ML-r²SCAN+rVV10 gives C2 BaTi2O5(10-1) on P4/nmm AgLaOS(001) (remark: this method failed a lab check) a work of separation of 1.10 J/m².
ML-r²SCAN+rVV10 gives Al2CaMgO2P2 (C2/c, monoclinic) an energy of formation of -1.98 eV per atom.
ML-r²SCAN with HSE06 band edges gives a Pt dopant on a Hf site (Pt_Hf) in Hf2N2S (P-3m1, trigonal) (in the growth that favours it most) (remark: further charges may be stable) a formation energy with Fermi level in mid gap of 4.33 eV.
ML-DFT-r2SCAN gives the (11-21) facet of ordered Ba4.5Sr1.5Bi2Ir (P-62m, hexagonal) an adsorption energy of S by r2SCAN of -3.11 eV.
ML-DFT-r2SCAN gives Ta2GaW7C9 (Cmm2) a plasma frequency of 3.08 eV.
ML-HSEsol predicts that Ba2ISb (R-3m, rhombohedral) has a static permittivity of 12.8.
ML-DFT-r2SCAN gives HoRuB2 (Pnma) a plasma frequency of 2.05 eV.
ML-DFT-r2SCAN gives the (0 1 1) facet of AuF7SnSr (Pma2, orthorhombic) a surface energy of 0.31 J/m².
ML-r²SCAN+rVV10 with HSE06 band edges gives the YPd3(110)/PbS(100) contact (remark: this method failed a lab check) an electron barrier of 0.01 eV.
ML-r²SCAN+rVV10 with HSE06 band edges gives the RuAl(110)/LiTaO3(11−20) (lithium niobate type) interface an electron barrier of 1.49 eV.
ML-r²SCAN+rVV10 with HSE06 band edges predicts that the MoP2(111)/InGaSb2(100) [zincblende (110)] contact (remark: this method failed a lab check) has an electron barrier of -0.06 eV.
ML-DFT-r2SCAN gives Ta3Al3Pd2 (C2/m) an energy of formation of -0.44 eV per atom.
ML-DFT-HSE06 predicts that the (1 1 0) facet of CuPF6 (cuprous hexafluorophosphate) (Fm-3m, cubic) (from the bulk band edges) has an ionization potential of 7.23 eV.
ML-r²SCAN+rVV10 gives amorphous Mg56Sn31Si13 oxide (remark: a learned potential made the glass) a Young's modulus of 123 GPa.
ML-DFT-r2SCAN predicts that Co and Ge on each other's sites in Co4Ge (I4/m) (charge: 0) has an energy to exchange two nearby atoms of 0.13 eV.
ML-DFT-r2SCAN gives silicon dissolved at low concentration in Ru (elemental ruthenium) (P6_3/mmc, hexagonal) a heat of solution from its element of -0.48 eV.
ML-r²SCAN+rVV10 predicts that amorphous Ga84In16 oxide (remark: a learned potential made the glass) has a formation energy of -1.97 eV/atom.
ML-DFT-r2SCAN predicts that AsCuO4Rb2 (P2_1/m, monoclinic) has an electronic permittivity of 2.88.
ML-DFT-HSE06 predicts that AgPtScO4 (Imma) has an estimated band gap of 2.36 eV.
ML-r²SCAN+rVV10 predicts that amorphous TiO2-HfO2-WO3 (25 mol% HfO2 and 6 mol% WO3, balance TiO2) (remark: a learned potential made the glass) has a density of 5.62 g/cm³.
ML-DFT-r2SCAN gives a neutral vacancy on the Cu sublattice (V_Cu) in Cu2Zn3Zr (P6/mmm, hexagonal) (Cu-rich) a defect formation energy of 0.98 eV.
an ML model of a dielectric-dependent hybrid with spin–orbit coupling predicts that the junction between Sr0.5Pb0.5ZrO3 and PbHf0.25Ti0.75O3, (001) orientation, at the in-plane lattice constant of KNbO3 (remark: this method failed a lab check) has a hole barrier from the first layer into the second of 0.01 eV.
ML-HSE06 with spin–orbit coupling gives the junction between Hg0.375Cd0.625Se0.625Te0.375 and HgZnTe (Hg content 62.5%), (110) orientation, at the in-plane lattice constant of Cd0.375Mg0.625Te (remark: this method failed a lab check) an electron barrier from the first layer into the second of 0.30 eV.
ML-HSE06 with spin–orbit coupling gives Ge/ZnSe0.6875Te0.3125 on Ge(001) (remark: this method failed a lab check) an electron barrier from the first layer into the second of 0.18 eV.